Estimated by a model fitted to DFT

compound & theory & remark & interface separation energy [J/m²] \\
\hline
Ti$_{8}$C$_{5}$(0001) on top of YGa$_{2}$(10$\bar{1}$1) & ML-estimated r2SCAN+rVV10 & - & 3.18 \\
V$_{2}$B$_{3}$(010) on top of Zr$_{9}$S$_{2}$(001) & ML-estimated r2SCAN+rVV10 & - & 4.75 \\
I-42d CuInS2(103) on I-42d CuGaSe2(103) & ML-estimated r2SCAN+rVV10 & - & 1.47 \\
La$_{10}$Si$_{8}$O$_{3}$(10$\bar{1}$0) on top of NbTe$_{2}$(10$\bar{1}$) & ML-estimated r2SCAN+rVV10 & - & 1.11 \\
Pbcn Mo2C(101) on I41/amd TbVO4(100) & ML-estimated r2SCAN+rVV10 & this method failed a lab check: work of separation & 1.84 \\
fcc Co(100) on top of SrTiO$_{3}$(100) & ML-estimated r2SCAN+rVV10 & this method failed a lab check: work of separation & 2 \\
WC(11$\bar{2}$0) on top of Ba$_{3}$V$_{2}$O$_{8}$(0001) & ML-estimated r2SCAN+rVV10 & this method failed a lab check: work of separation & 1.53 \\
AlP(111)B on top of YOF(01$\bar{1}$2) & ML-estimated r2SCAN+rVV10 & - & 0.84 \\
K$_{3}$OI(110) on top of ZnSnSb$_{2}$(110) & ML-estimated r2SCAN+rVV10 & - & 0.33 \\
Ti$_{3}$B$_{4}$(001) on top of CoPt(101) & ML-estimated r2SCAN+rVV10 & - & 4.15 \\
Pm-3m NdHg(100) on P4/mmm MnPt(001) & ML-estimated r2SCAN+rVV10 & - & 2.9 \\
Zr$_{2}$InN(0001) on top of MgGeN$_{2}$(100) & ML-estimated r2SCAN+rVV10 & this method failed a lab check: work of separation & 2.96 \\